# Values estimated by a neural network for known or invented materials

Formula	Space group	Theory	Result
Co(O2)F2	P2/c	ML-r²SCAN+U+rVV10	ΔHf -1.40 eV atom⁻¹
Ba3SnO5 (barium tin oxide)	P4/mmm	ML-r2SCAN	electron band mass 0.45 mₑ